These notes report only estimates from a machine-learned model of what the named methods would give, not calculations or measurements. Some random noise has been added.

Applied to an interstitial F atom at the plane of contact between Cr3Si and Si (110) (remark: an idealized interface), ML-estimated r2SCAN gives the energy of segregation (dopant at the optimal interface site minus dopant in the semiconductor) as -1.4 eV.
According to ML-estimated HSE06, the interstitial binding energy (relative to the existing neutral cluster and a distant neutral interstitial, positive if bound) for the dopant-decorated vacancy Al3V in diamond cubic silicon (Fd-3m) after capturing one Sc atom in an interstitial position equals about 1.6 eV.
Our ML-estimated HSE06 estimate of the binding energy of the complex (neutral defects, positive if bound) for Si on N's site next to Si on N's site in wurtzite GaN (P63mc) is about 2.1 eV.
For the Fe_i defect at the boundary between Ge (110) and a film of Cu (remark: an idealized interface), the best-site segregation energy (interface minus semiconductor interior) at the ML-estimated r2SCAN level of theory is -2.0 eV.
Density functional theory with ML-estimated HSE06 puts the binding energy Eb (isolated defects minus complex) for neutral defects for substitutional Cr next to substitutional Fe in Si at 1.5 eV.
If you need the E_b for neutral defects (energy cost of separating the pair) for Ca incorporated on the Ce sublattice next to interstitial Al in ceria (CeO2), ML-estimated HSE06 gives 4.0 eV.
